Note: every value here is a machine-learned estimate of the named method's result; none was calculated or measured. Some random noise has been added.

Note that the surrogate hybrid DFT (HSE06) pair binding energy for neutral pair from neutral constituents (positive if bound) for the complex formed by the manganese interstitial and the carbon interstitial in antiferrodistortive STO is 4.4 eV.
Applied to the (Si_O–Zr_Zn) defect complex in wurtzite ZnO, surrogate hybrid DFT (HSE06) gives the E_b for neutral defects (positive if bound) as 0.8 eV.
The surrogate hybrid DFT (HSE06) result for the binding energy of the complex (neutral pair from neutral constituents, isolated defects minus complex) of a nearest-neighbor Mo_i–S_N pair in BN (F-43m, no. 216) is 1.3 eV.
For the binding energy (positive if they attract) (between neutral defects) of the Au$_\text{i}$-Li$_\text{i}$ associate in anatase O$_2$Ti (I4$_1$/amd), surrogate hybrid DFT (HSE06) yields 1.9 eV.
Using surrogate hybrid DFT (HSE06), we find that the binding energy (energy released on pairing) for neutral defects for the H(Te)–Sb(Te) center in ZnTe is 0.6 eV.
